Estimated by a model fitted to DFT

ML-estimated HSE06 gives the silicon–potassium complex (Si_N–K_i) in beta-Si3N4 a binding energy (positive if they attract) (Si_N(-1) + K_i(+1) → Si_N–K_i(0)) of 1.04 eV.
ML-HSE06 gives the lanthanum–magnesium complex (La_Zr–Mg_Zr) in ordered Hf0.5Zr0.5O2 in Pc, no. 7 (ordered alloy phase) a binding energy (positive if they attract) (Fermi level at the host's own trapped hole's level) of 0.87 eV.
ML-estimated r2SCAN predicts that gold hopping between interstitial positions in tetragonal ZrO2 in P4_2/nmc, no. 137 (singly negative) has a migration barrier of 1.33 eV.
estimated HSE06 gives the tantalum–titanium complex (Ta_Hf–Ti_Hf) in HfO2 in Pca2_1, no. 29 a binding energy (positive if they attract) (Ta_Hf(-4) + Ti_Hf(-2) → Ta_Hf–Ti_Hf(-6)) of -0.87 eV.
ML-predicted HSE06 predicts that the carbon–carbon complex (C_N–C_i) in 2H-AlN (remark: shallow levels aren't counted) has a transition level above valence band (+3/+1) of 1.25 eV.
ML-r2SCAN predicts that arsenic hopping between interstitial positions in 3C-SiC in F-43m, no. 216 (singly negative) has a migration barrier of 1.74 eV.
ML-predicted HSE06 predicts that the tin–tellurium complex (Sn_Ti–Te_O) in rutile TiO2 in P4_2/mnm, no. 136 has a binding energy (positive if they attract) (Fermi level at the host's own trapped hole's level) of 0.01 eV.
ML-predicted HSE06 gives the sodium–manganese complex (Na_Ga–Mn_i) in beta-Ga2O3 in C2/m, no. 12 a binding energy (positive if they attract) (Na_Ga(-2) + Mn_i(+1) → Na_Ga–Mn_i(-1)) of 1.37 eV.
ML-HSE06 gives interstitial H next to interstitial Ni in diamond cubic Si in Fd-3m (remark: shallow levels aren't counted) a transition level below conduction band (+1/-1) of 0.51 eV.
estimated HSE06 gives the indium–nickel complex (In_Al–Ni_i) in θ-Al2O3 a binding energy (positive if they attract) (In_Al(0) + Ni_i(+2) → In_Al–Ni_i(+2)) of 0.06 eV.
ML-estimated HSE06 predicts that the beryllium–oxygen complex (Be_i–O_i) in A-type La2O3 (remark: shallow levels aren't counted) has a transition level above valence band (+3/+2) of 0.27 eV.
ML-estimated HSE06 gives Sb on Ge's site next to interstitial vanadium (V, which isn't a vacancy) in rutile GeO2 in P42/mnm (remark: shallow levels aren't counted) a transition level above valence band (+4/+3) of 1.57 eV.
surrogate HSE06 gives the silicon–silicon complex (Si_O–Si_Sn) in alpha-SnO a binding energy (positive if they attract) (Si_O(0) + Si_Sn(0) → Si_O–Si_Sn(0)) of 0.79 eV.
surrogate HSE06 predicts that the carbon–strontium complex (C_B–Sr_B) in h-BN in P6_3/mmc, no. 194 (remark: shallow levels aren't counted) has a transition level above valence band (+2/+1) of 0.4 eV.
ML-HSE06 gives the tantalum–vacancy pair moving on the scandium sublattice in bixbyite Sc2O3 in Ia-3, no. 206 (singly negative) a migration barrier of 3.5 eV.
ML-estimated HSE06 gives the indium–palladium complex (In_Ge–Pd_Ge) in diamond-cubic Ge in Fd-3m, no. 227 (remark: shallow levels aren't counted) a transition level above valence band (0/-1) of 0.33 eV.
estimated HSE06 predicts that the tin–vacancy complex (Sn_Mo–V_S) in molybdenite (MoS2) in P6_3/mmc, no. 194 has a binding energy (positive if they attract) (Sn_Mo(0) + v_S(0) → Sn_Mo–v_S(0)) of 0.76 eV.
ML-estimated HSE06 predicts that the aluminum–yttrium complex (Al_Si–Y_Si) in quartz (SiO2) in P3_221, no. 154 has a binding energy (positive if they attract) (Al_Si(0) + Y_Si(+1) → Al_Si–Y_Si(+1)) of 1.38 eV.
ML-estimated r2SCAN gives zinc hopping between interstitial positions in zircon-type ZrSiO4 in I4_1/amd, no. 141 (doubly positive) a migration barrier of 0.06 eV.
ML-estimated HSE06 predicts that the strontium–titanium complex (Sr_Sn–Ti_Sn) in rutile SnO2 (remark: shallow levels aren't counted) has a transition level below conduction band (0/-1) of 1.8 eV.
ML-estimated HSE06 gives Sb on W's site next to Ti on W's site in 2H-WS2 in P63/mmc a binding energy (positive if they attract) (Sb_W(-1) + Ti_W(-1) → Sb_W–Ti_W(-2)) of -0.44 eV.
ML-HSE06 gives the lithium–chromium complex (Li_Ce–Cr_i) in fluorite CeO2 a binding energy (positive if they attract) (between neutral defects) of 6.53 eV.
estimated HSE06 predicts that the arsenic–magnesium complex (As_Se–Mg_W) in 2H-WSe2 in P6_3/mmc, no. 194 has a binding energy (positive if they attract) (As_Se(-1) + Mg_W(-2) → As_Se–Mg_W(-3)) of -0.87 eV.
ML-estimated HSE06 gives the indium–molybdenum complex (In_O–Mo_In) in c-In2O3 a binding energy (positive if they attract) (Fermi level at the host's own trapped hole's level) of -3.27 eV.